Machine-learning estimates, not calculations

## cubic Xe(111) on rhombohedral Bi2GeTe4(0001)
ML-predicted r2SCAN+rVV10 results
work of separation: 0.18 J/m²

## cubic Cu(110) on rhombohedral KSmS2(10-14)
ML-predicted r2SCAN+rVV10 results
remark: this method failed a lab check: work of separation
work of separation: 1.09 J/m²

## cubic CdTe(110) on cubic BaS(100)
ML-predicted r2SCAN+rVV10 results
work of separation: 0.43 J/m²

## hexagonal SrAg5(10-10) on InSe(0001) [P6_3/mmc]
ML-predicted r2SCAN+rVV10 results
remark: this method failed a lab check: work of separation
work of separation: 0.82 J/m²

## NiAl(110) on Nb2O5(100) (B-type pentoxide structure)
ML-predicted r2SCAN+rVV10 results
remark: this method failed a lab check: a work of adhesion's change between two substrates
work of separation: 0.98 J/m²

## I41/amd Sn(101) on R-3m NaYS2(0001)
ML-predicted r2SCAN+rVV10 results
remark: this method failed a lab check: work of separation
work of separation: 0.33 J/m²

## P63/mmc Tl(10-11) on R-3 CaSnO3(10-14)
ML-predicted r2SCAN+rVV10 results
remark: this method failed a lab check: work of separation
work of separation: 0.61 J/m²

## Au(001)/Nb2O5(100)
ML-predicted r2SCAN+rVV10 results
remark: this method failed a lab check: a work of adhesion's change between two substrates
work of separation: 0.68 J/m²

## rhombohedral Al2O3(0001) on cubic Li2S(111)
ML-predicted r2SCAN+rVV10 results
work of separation: 1.71 J/m²

## Fm-3m DyH2(110) on P21/m MoTe2(001)
ML-predicted r2SCAN+rVV10 results
work of separation: 0.98 J/m²

## orthorhombic TlI(001) on tetragonal AuI(001)
ML-predicted r2SCAN+rVV10 results
work of separation: 0.21 J/m²

## monoclinic TaSe3(001) on cubic Co2MnSi(111)
ML-predicted r2SCAN+rVV10 results
work of separation: 2.16 J/m²

## cubic YPt3(111) on tetragonal Ba2ZrO4(001)
ML-predicted r2SCAN+rVV10 results
remark: this method failed a lab check: work of separation
work of separation: 1.12 J/m²

## cubic ThN(111) on orthorhombic Ca3GeO(121)
ML-predicted r2SCAN+rVV10 results
remark: this method failed a lab check: work of separation
work of separation: 1.15 J/m²

## hexagonal Ti2AlC(0001) on cubic NbIr3(100)
ML-predicted r2SCAN+rVV10 results
work of separation: 6.41 J/m²

## orthorhombic YF3(010) on trigonal Mg3Sb2(10-11)
ML-predicted r2SCAN+rVV10 results
work of separation: 0.47 J/m²